Neural-network predictions for materials that may not exist (not simulated directly).

ML-r2SCAN+U run on RbFeH2RhO4 in P-3m1 finished: estimated band gap Eg = 1.6 eV
ML-r²SCAN run on Ag2Ta2O7 in Fd-3m finished: ΔHf = -1.9 eV atom⁻¹
ML-r2SCAN+rVV10 run on OsAl2(001) [I4/mmm] deposited on PbTe(100) [Fm-3m] (remark: this method failed a lab check) finished: work of separation (WoS) = 1.3 J m⁻²
ML-r2SCAN+rVV10 with HSE06 band edges run on Co(10-10) contact to single-layer antimonene (remark: this method failed a lab check) finished: ΦBn = 0.9 eV
ML-r²SCAN run on LiTiH2 in P3_121 finished: estimated band gap Eg = 0.0 eV
ML-r2SCAN+rVV10 with HSE06 band edges run on I41/a SrWO4(001) on Cc Cu2SnS3(010) finished: band offset VBM(SrWO4) − VBM(Cu2SnS3) = -3.5 eV
ML-r²SCAN run on glassy Si0.72La0.28O1.86 (remark: a learned potential made the glass) finished: estimated electronic gap counting tail states = 4.5 eV
ML-HSE06 + SOC run on InxGa1−xAs (x = 0.125)/AlxGa1−xAs (x = 0.25) interface, coherently strained to (001)-oriented AlAs0.4375P0.5625 (remark: this method failed a lab check) finished: band offset VBM(In0.125Ga0.875As) − VBM(Al0.25Ga0.75As) = 0.2 eV
ML-r2SCAN with HSE06 band edges run on Rb3CrH6 in Fm-3m, Ba_{Rb} (remark: further charges may be stable) finished: (+/0) donor level above the valence band = 4.0 eV
an ML model of a learned potential run on glassy Si0.24Sb0.28Se0.48 finished: mass density ρm = 4.1 g cm⁻³
ML-r2SCAN+rVV10 run on Cs2Cd3I8 in Cm finished: ΔHf = -1.0 eV atom⁻¹
ML-r2SCAN+rVV10 on a learned potential's paths run on BeCdTe2 in I-42d, Be diffusion via vacancies, ion charge: 1, path: the easiest finished: migration energy = 1.3 eV